Source of all values: a machine-learned model estimating the named method's output, not calculations or measurements. Some random noise has been added.

Method: ML-estimated hybrid DFT (HSE06); property: binding energy of the complex (isolated defects minus complex) for neutral pair from neutral constituents; structure: the carbon-sulfur pair (C(Si)–S(i)) in zinc-blende SiGe (alloy in an ordered configuration); value: 0.5 eV.
The predicted interstitial binding energy (relative to the existing neutral cluster and a distant neutral interstitial, positive if bound) for the AlV complex in germanium with interstitial iron attached, using ML-estimated hybrid DFT (HSE06), is about 3.0 eV.
Going by ML-estimated hybrid DFT (HSE06), the interstitial trapping energy for an extra sodium atom between lattice sites added to the dopant-decorated vacancy Bi4V in Si (remark: all defects neutral) should be 0.4 eV.
For a system consisting of a Cd dopant on a Ge site complexed with a Na dopant on a Si site (Cd$_\text{Ge}$–Na$_\text{Si}$) in zinc blende SiGe (ordered mixed crystal), the ML-estimated hybrid DFT (HSE06) pairing energy for neutral defects (positive = bound) is 1.9 eV.
If ML-estimated hybrid DFT (HSE06) is used for diamond cubic Si (Fd-3m) containing interstitial ruthenium attached to a vacancy decorated with one Be on adjacent substitutional sites (remark: all defects neutral), the resulting interstitial-to-cluster binding energy is 4.2 eV.
The capture energy (drop in energy on adding one neutral interstitial to the neutral cluster) for a dopant-vacancy complex of composition Ga4V in diamond-cubic germanium (Fd3̄m, #227) after capturing an interstitial copper atom, according to ML-estimated hybrid DFT (HSE06), is about 2.7 eV.
The ML-estimated hybrid DFT (HSE06) functional places the pair binding energy for neutral defects (positive if bound) for Cl_Si-Ni_Si in Si at 1.96 eV.
